Throughout this document, values are a machine-learned model's estimates of what the named functional would produce, not calculations or measurements. Some random noise has been added.

If ML-estimated r2SCAN meta-GGA is used for Cl at an interstitial site at an interface site in the Yb/Si(110) stack (remark: an idealized interface), the resulting best-site segregation energy (interface minus semiconductor interior) is -6.7 eV.
Entry for a film of Al(111) on N-terminated Ti<sub>3</sub>AlN(001) with an amount of C equivalent to 0.62 ML at the interface (remark: not checked against measurements): ML-estimated r2SCAN meta-GGA relaxed adhesion energy (work per area to split the interface, minimized over which surface keeps the impurity) = about 1.4 J/m2.
The ML-estimated HSE06 hybrid DFT sequential binding energy (energy with which the preformed neutral cluster holds one further neutral interstitial) for the vacancy-centred BV cluster in germanium (Ge) with N at an interstitial site attached is 3.5 eV.
The relaxed work of adhesion for an overlayer of W(110) on β-gallia-structured Ga<sub>2</sub>O<sub>3</sub>(100) with 0.90 ML of F at the buried interface (remark: this method failed a lab check: a work of adhesion's change between two substrates), according to ML-estimated r²SCAN+rVV10, is 0.5 J/m2.
Density functional theory with ML-estimated HSE06 hybrid DFT puts the pair binding energy for neutral defects (positive = bound) for the tantalum-boron pair (Ta_i–B_i) in zinc-blende SiGe (alloy in an ordered configuration) at about 2.0 eV.
